ML estimates for materials that may not exist (not simulated directly):

When niobium oxyphosphate (NbPO₅) [#15] is calculated with ML-DFT-r2SCAN, the predicted E_g is 3.0 eV.
We ran ML-r²SCAN with HSE06 band edges on the point defect Ge_Cu in copper germanate (CuGeO₃) [#148] (in the growth that favours it most) (remark: further charges may be stable) and found that its formation energy for E_F in the middle of the band gap is 1.7 eV.
When cubic Au (110) on orthorhombic ZnCl₂ (010) is calculated with ML-r²SCAN+rVV10 with HSE06 band edges (remark: this method failed a lab check), the electron injection barrier is 2.5 eV.
We ran ML-HSE06 with spin–orbit coupling on Ge/In₀.₅Al₀.₁₈₇₅Ga₀.₃₁₂₅P (substrate: Ge(001)) (remark: this method failed a lab check) and found that its ΔE_c (second layer relative to the first layer) is 0.2 eV.
We ran ML-r²SCAN+rVV10 on In2WN4 [Cm] and found that its formation enthalpy is -0.2 eV atom⁻¹.
We ran ML-DFT-r2SCAN on the crystalline W₃HfN₄/a-Al₂O₃ interface, interfacial oxygen 7 nm⁻² (remark: a learned potential made the glass) and found that its unrelaxed work of separation is 3.4 J/m².
When GaZr₂Te₄ [#10] is calculated with ML-r²SCAN+rVV10, the formation enthalpy is -0.9 eV atom⁻¹.
When monolayer ZrSe₂ contacted by Co (0001) is calculated with ML-r²SCAN+rVV10 with HSE06 band edges (remark: this method failed a lab check), the electron injection barrier is 0.3 eV.